# ML estimates for known or invented materials (not calculations)

Cs₄GaAsSe₂ [I4/mmm] was studied in ML-DFT (r2SCAN), where its G-modulus equals 6.4 GPa.
Within ML-DFT (r2SCAN), ZrTiSe₄ [C2] is found to have a K0 of 25.6 GPa.
A (100)-oriented surface of BaNa₂B₂Se₂S₅ [P1] (from the bulk band edges) was studied in ML-hybrid DFT (HSE06), where its IP equals 5.59 eV.
Within ML-HSE06 + SOC, GaSb/In0.375Al0.625As on GaSb(001) (remark: this method failed a lab check) is found to have a conduction band offset (second layer relative to the first layer) of -0.16 eV.
A (010)-oriented surface of MgPdIn₂ [Cmcm] was studied in ML-DFT (r2SCAN), where its work function Φ equals 3.83 eV.
Cs₃BAs₂ [C2/c] was studied in ML-GW (G0W0 from r2SCAN), where its predicted band gap Eg equals 2.82 eV.
Within ML-DFT (r2SCAN), amorphous lanthanum tellurium oxide (Te/(La+Te) = 0.09) (remark: a learned potential made the glass) is found to have a static dielectric constant of 25.3.
Within ML-r2SCAN+rVV10 with HSE06 band edges, a trigonal Zr₅Te₆(112̄0) contact to tetragonal MgAs₄(101) (remark: this method failed a lab check) is found to have an n-type SBH of 0.60 eV.